Estimates for ideal, clean interfaces

We ran ML-r2SCAN+rVV10 on an Y5Si3(0001) [P63/mcm]/CoAl(110) [Pm-3m] junction and found that its work of separation is 2.64 J/m².